Estimates for ideal, clean interfaces

ML-estimated r²SCAN+rVV10 gives a film of hexagonal TaS2(0001) on rhombohedral ZnSnF6(01-12) (remark: this method failed a lab check: work of separation) an ideal work of separation (W_sep) of 0.2 J/m2.
ML-estimated r²SCAN+rVV10 predicts that a film of cubic RuAl(110) on trigonal MgI2(0001) (remark: this method failed a lab check: work of separation) has an ideal work of separation (W_sep) of 0.37 J/m2.
ML-estimated r²SCAN+rVV10 predicts that a film of tetragonal MoSi2(110) on cubic K2PdCl6(111) (remark: this method failed a lab check: work of separation) has an ideal work of separation (W_sep) of 1.2 J/m2.
ML-estimated r²SCAN+rVV10 predicts that Fm-3m Au(111) on I4/m Hf5Te4(100) has an ideal work of separation (W_sep) of 1.38 J/m2.
ML-estimated r²SCAN+rVV10 gives a film of B2 HoRh(111) on cubic Rb2S(111) (remark: this method failed a lab check: work of separation) an ideal work of separation (W_sep) of 0.88 J/m2.
ML-estimated r²SCAN+rVV10 predicts that a film of CsCl-type NdZn(110) on pyrochlore Ca2Ta2O7(110) (remark: this method failed a lab check: work of separation) has an ideal work of separation (W_sep) of 1.22 J/m2.
ML-estimated r²SCAN+rVV10 predicts that a film of rhombohedral SrNiF6(11-20) on cubic BeS(111)B has an ideal work of separation (W_sep) of 1.42 J/m2.
ML-estimated r²SCAN+rVV10 predicts that a film of cubic LaSe(100) on tetragonal Ni2B(101) has an ideal work of separation (W_sep) of 2.28 J/m2.